# ML estimates for known or invented materials (not simulated directly)

Crystal & Space group & Functional & Result \\
\hline
LiZn$_{2}$Ga$_{4}$Cu$_{4}$Ni$_{2}$Au & I4/mmm & ML-DFT-r2SCAN & estimated band gap 0.00 eV \\
K$_{2}$InCl$_{5}$·H$_{2}$O & Pnma & ML-DFT-r2SCAN & electron effective mass 0.57 electron masses \\